Estimated by a model fitted to DFT

- titanium aluminide (001) [P4/mmm] grown on zinc sulfide (111)B [F4̄3m]: ML-estimated r2SCAN+rVV10 (remark: this method failed a lab check: work of separation) ideal work of separation (W_sep) 3.23 J/m2
- interface between calcium(111) and pseudobrookite-structured tantalum(V) nitride (110): ML-estimated r2SCAN+rVV10 (remark: this method failed its lab check) separation work 1.88 J/m2
- tin(100) [I4₁/amd] grown on copper dialuminide (211) [I4/mcm]: ML-estimated r2SCAN+rVV10 ideal work of separation (W_sep) 1.44 J/m2
- I4/mcm Co2B(110) on P63/mmc Sc2O2S(0001): ML-estimated r2SCAN+rVV10 (remark: this method failed a lab check: work of separation) ideal work of separation (W_sep) 1.66 J/m2
- I41/a SrMoO4(101) on Pnma BeAl2O4(100): ML-estimated r2SCAN+rVV10 ideal work of separation (W_sep) 1.31 J/m2
- dihafnium silicide (101) [I4/mcm] grown on Ti₅Al₂C₃(0001) [R3̄m]: ML-estimated r2SCAN+rVV10 ideal work of separation (W_sep) 3.65 J/m2
- platinum(111) [Fm3̄m] grown on yttrium dititanate (110) [Fd3̄m]: ML-estimated r2SCAN+rVV10 (remark: this method failed a lab check: work of separation) ideal work of separation (W_sep) 1.02 J/m2
- Fm-3m PrH2(110) on Cmcm InPO4(001): ML-estimated r2SCAN+rVV10 (remark: this method failed a lab check: work of separation) ideal work of separation (W_sep) 2 J/m2